{"formula": "ordered Cu₂SiSe₀.₅S₂.₅", "sg": "Cm", "xc": "ML-r²SCAN + spin-orbit coupling", "spin-orbit-induced spin splitting in the conduction band [meV]": 0}
{"formula": "CdOsBr₆", "sg": "C2/m", "xc": "ML-r²SCAN + spin-orbit coupling", "spin-orbit-induced spin splitting in the conduction band [meV]": 0}
{"formula": "Ba₂Ni₃O₈", "sg": "C2/m", "xc": "ML-r²SCAN + spin-orbit coupling", "spin-orbit-induced spin splitting in the conduction band [meV]": 0}
{"formula": "MgLa2F8", "sg": "Pnnm", "xc": "ML-r²SCAN + spin-orbit coupling", "spin-orbit-induced spin splitting in the conduction band [meV]": 0}
{"formula": "Cs₂Zn₃S₄", "sg": "C2/c", "xc": "ML-r²SCAN + spin-orbit coupling", "spin-orbit-induced spin splitting in the conduction band [meV]": 0}
{"formula": "Rb₃PaF₈", "sg": "I4/mmm", "xc": "ML-r²SCAN + spin-orbit coupling", "spin-orbit-induced spin splitting in the conduction band [meV]": 0}
{"formula": "Lu₃(SeO₃)₄F", "sg": "P6₃", "xc": "ML-r²SCAN + spin-orbit coupling", "spin-orbit-induced spin splitting in the conduction band [meV]": 9}
{"formula": "Sr₂ScBiO₆", "sg": "P2₁/c", "xc": "ML-r²SCAN + spin-orbit coupling", "spin-orbit-induced spin splitting in the conduction band [meV]": 0}
{"formula": "TlSnO₂N", "sg": "P6₃cm", "xc": "ML-r²SCAN + spin-orbit coupling", "spin-orbit-induced spin splitting in the conduction band [meV]": 0}
{"formula": "LaV3O9", "sg": "C2/c", "xc": "ML-r²SCAN + spin-orbit coupling", "spin-orbit-induced spin splitting in the conduction band [meV]": 0}
{"formula": "Pb₅Bi₄Ge₂Te₁₃", "sg": "P-1", "xc": "ML-r²SCAN + spin-orbit coupling", "spin-orbit-induced spin splitting in the conduction band [meV]": 0}
{"formula": "Al₂CTe", "sg": "I-42d", "xc": "ML-r²SCAN + spin-orbit coupling", "spin-orbit-induced spin splitting in the conduction band [meV]": 0}
{"formula": "Rb₄KCuO₂S", "sg": "P4/mmm", "xc": "ML-r²SCAN + spin-orbit coupling", "spin-orbit-induced spin splitting in the conduction band [meV]": 0}
{"formula": "Sr₃P₄O₁₃", "sg": "C2/c", "xc": "ML-r²SCAN + spin-orbit coupling", "spin-orbit-induced spin splitting in the conduction band [meV]": 0}
{"formula": "ordered Cd₀.₈₇₅Zn₀.₁₂₅Se", "sg": "F-43m", "xc": "ML-r²SCAN + spin-orbit coupling", "spin-orbit-induced spin splitting in the conduction band [meV]": 0}
{"formula": "K2Mg3Se4", "sg": "Ibam", "xc": "ML-r²SCAN + spin-orbit coupling", "spin-orbit-induced spin splitting in the conduction band [meV]": 0}